1. PbTiO3/BiAl0.25Sc0.75O3 on LaAl0.75Ga0.25O3(001): an ML model of a dielectric-dependent hybrid+SOC (remark: this method failed a lab check) VBO (PbTiO3 − BiAl0.25Sc0.75O3) 0.18 eV
2. Hf2Si in contact with InGaP2(001): ML-r2SCAN with HSE06 band edges (remark: this method failed a lab check) electron Schottky barrier 0.75 eV
3. monolayer GaTe on Rh(100): ML-r2SCAN+rVV10 with HSE06 band edges (remark: this method failed a lab check) electron Schottky barrier 0.90 eV
4. SrSeO3 [No. 11], H interstitial defect: ML-r2SCAN with HSE06 band edges (remark: further charges may be stable) (+/0) charge transition level above the VBM 3.15 eV
5. Li4CoFeS4 [Pm], (001) surface, from the bulk band edges: ML-HSE VBM depth below vacuum 4.90 eV
6. PtSnSe [No. 29], As replacing Se: ML-r2SCAN with HSE06 band edges (remark: further charges may be stable) (+/0) charge transition level above the VBM 0.09 eV
7. K2WS4 [No. 62]: ML-r2SCAN+rVV10 shear modulus G 9.9 GPa
8. TmRh3C [No. 221], neutral C-site vacancy, carbon chemical potential at its upper limit: ML-r²SCAN formation energy -0.33 eV
9. Ag4Pd5 [No. 139]: ML-r²SCAN compression modulus 143 GPa
10. In3NbTe6 [No. 166]: ML-r2SCAN+rVV10 formation enthalpy -0.34 eV/atom
11. C7Mg8ClNO6 [P-1]: ML-HSE estimated band gap 2.89 eV
12. Nd2BiO2 [No. 164]: ML-r2SCAN+rVV10 formation enthalpy -2.77 eV/atom